# Learned estimates of DFT results for possibly hypothetical materials

Li(100) (Im-3m) on top of PdGe(011) (Pnma) | ML-r2SCAN+rVV10 (remark: this method failed a lab check) | work of separation 2.1 J/m²
W2B(211) (I4/mcm) on top of Ta2B(001) (I4/mcm) | ML-r2SCAN+rVV10 (remark: this method failed a lab check) | work of separation 6.2 J/m²
Zr3GeO8(101) (I-42m) on top of GeTe(100) (Fm-3m), lattice match 2 | ML-r2SCAN+rVV10 (remark: this method failed a lab check) | work of separation 0.9 J/m²
ThIr5(0001) (P6/mmm) on top of Li2Te(111) (Fm-3m) | ML-r2SCAN+rVV10 (remark: this method failed a lab check) | work of separation 1.5 J/m²
AlN(10-10) (P6_3mc) on top of ScVO4(110) (I4_1/amd) | ML-r2SCAN+rVV10 (remark: this method failed a lab check) | work of separation 1.6 J/m²
P21/c ZrO2(110) on Fm-3m Mg2Sn(110) | ML-r2SCAN+rVV10 (remark: this method failed a lab check) | work of separation 1.1 J/m²
Pmc21 AlInN2(100) [wurtzite (11-20)] on Cmc21 SrBi2Ta2O9(100) | ML-r2SCAN+rVV10 (remark: this method failed a lab check) | work of separation 2.8 J/m²
Fm-3m Al(110) on I4/mcm Cr5B3(001) | ML-r2SCAN+rVV10 (remark: this method failed a lab check) | work of separation 4.5 J/m²
CaPtF6(01-12) (R-3) on top of BeSe(110) (F-43m) | ML-r2SCAN+rVV10 (remark: this method failed a lab check) | work of separation 0.6 J/m²
Ru(0001) (P6_3/mmc) on top of ZrSi(111) (Cmcm) | ML-r2SCAN+rVV10 (remark: this method failed a lab check) | work of separation 4.6 J/m²
Ru(0001) (P6_3/mmc) on top of As2Te3(201) (C2/m), lattice match 2 | ML-r2SCAN+rVV10 (remark: this method failed a lab check) | work of separation 2.3 J/m²
Ag2F(01-11) (P-3m1) on top of SmSI(0001) (R-3m) | ML-r2SCAN+rVV10 (remark: this method failed a lab check) | work of separation 0.4 J/m²
InBr(010) (Cmcm) on top of BiVO4(11-1) (C2/c), lattice match 2 | ML-r2SCAN+rVV10 (remark: this method failed a lab check) | work of separation 0.5 J/m²
Bi2S3(100) (Pnma) on top of KNbO3(100) (Amm2), lattice match 4 | ML-r2SCAN+rVV10 (remark: this method failed a lab check) | work of separation 0.4 J/m²
Cmcm ScGe2(010) on P-3m1 La2O3(0001) | ML-r2SCAN+rVV10 (remark: this method failed a lab check) | work of separation 1.3 J/m²
PtP2(100) (Pa-3) on top of TiO2(110) (P4_2/mnm) | ML-r2SCAN+rVV10 (remark: this method failed a lab check) | work of separation 0.8 J/m²
Sr4As2O(101) (I4/mmm) on top of NdGa2(10-12) (P6/mmm) | ML-r2SCAN+rVV10 (remark: this method failed a lab check) | work of separation 1.4 J/m²
Fm-3m Au(110) on Pm-3m TbZn(111) | ML-r2SCAN+rVV10 (remark: this method failed a lab check) | work of separation 3.8 J/m²
P-43m Cu3TaTe4(110) on P-3m1 SnSe2(0001) | ML-r2SCAN+rVV10 (remark: this method failed a lab check) | work of separation 0.4 J/m²
Pr2O3(110) (Ia-3) on top of ZrOS(110) (P2_13) | ML-r2SCAN+rVV10 (remark: this method failed a lab check) | work of separation 1.9 J/m²
BiTi8O7(010) (Cmmm) on top of ZrS2(0001) (P-3m1) | ML-r2SCAN+rVV10 (remark: this method failed a lab check) | work of separation 1.1 J/m²
Sr3SiO5(110) (P4/ncc) on top of Y2O3(110) (Ia-3) | ML-r2SCAN+rVV10 (remark: this method failed a lab check) | work of separation 1.5 J/m²
YSi(111) (Cmcm) on top of LaCuO3(11-20) (R-3c) | ML-r2SCAN+rVV10 (remark: this method failed a lab check) | work of separation 4.7 J/m²
I4/m Nb4N5(100) on Fm-3m Cu(100), fit 2 | ML-r2SCAN+rVV10 (remark: this method failed a lab check) | work of separation 2.1 J/m²
ZrSiO4(110) (I4_1/amd) on top of CsHgF3(100) (Pm-3m) | ML-r2SCAN+rVV10 (remark: this method failed a lab check) | work of separation 1.2 J/m²
Fm-3m Au(100) on Fm-3m ZrN(100) | ML-r2SCAN+rVV10 (remark: this method failed a lab check) | work of separation 2.3 J/m²
PdCoO2(0001) (R-3m) on top of CrN(100) (Fm-3m) | ML-r2SCAN+rVV10 (remark: this method failed a lab check) | work of separation 3.6 J/m²
NbRu(111) (P4/mmm) on top of TiNb3O6(10-11) (R-3) | ML-r2SCAN+rVV10 (remark: this method failed a lab check) | work of separation 2.5 J/m²
MgAl2O4(100) (Fd-3m) on top of BaWO4(001) (I4_1/a) | ML-r2SCAN+rVV10 (remark: this method failed a lab check) | work of separation 2.0 J/m²
TiSi2(111) (Fddd) on top of MgTiO3(0001) (R-3), lattice match 2 | ML-r2SCAN+rVV10 (remark: this method failed a lab check) | work of separation 0.7 J/m²
LaSn3(111) (Pm-3m) on top of CuI(11-20) (P6_3mc) | ML-r2SCAN+rVV10 (remark: this method failed a lab check) | work of separation 0.6 J/m²
Pt3Si(10-1) (C2/m) on top of NdAlO3(10-14) (R-3c) | ML-r2SCAN+rVV10 (remark: this method failed a lab check) | work of separation 1.6 J/m²